Estimates from a network trained on simulations for possibly hypothetical materials

| Compound | Method | Work of adhesion W_adh for rigid separation [J/m2] |
|---|---|---|
| Ta(100)/HfS2 monolayer junction | ML-r2SCAN+rVV10 | 2.90 |
| Zn(10-10)/TiS3 monolayer junction | ML-r2SCAN+rVV10 | 0.45 |
| As(0001)/PtS2 monolayer junction | ML-r2SCAN+rVV10 | 0.28 |
| monolayer GeS on In(001) | ML-r2SCAN+rVV10 | 0.46 |
| monolayer MoS2 on Mo(111) | ML-r2SCAN+rVV10 | 2.12 |
| monolayer HfS2 on Al(111) | ML-r2SCAN+rVV10 | 0.51 |
| Mg(10-10)/SnO monolayer junction | ML-r2SCAN+rVV10 | 0.37 |
| RhTe2/HfSe2 monolayer junction | ML-r2SCAN+rVV10 | 0.28 |
| TiSe2/MoSi2N4 monolayer junction | ML-r2SCAN+rVV10 | 0.29 |
| AuIn2(111)/WSSe monolayer (S side down) junction | ML-r2SCAN+rVV10 | 0.42 |
| Ni(111)/HfSe2 monolayer junction | ML-r2SCAN+rVV10 | 1.13 |
| monolayer SnSe2 on ZrSiTe | ML-r2SCAN+rVV10 | 0.26 |
| NbC(100)/SnS2 monolayer junction | ML-r2SCAN+rVV10 | 1.09 |
| Nb2CS2/PbI2 monolayer junction | ML-r2SCAN+rVV10 | 0.21 |
| monolayer α-In2Se3 (tetrahedral In down) on Ni(100) | ML-r2SCAN+rVV10 | 3.63 |
| monolayer SnO on VSe2 | ML-r2SCAN+rVV10 | 0.24 |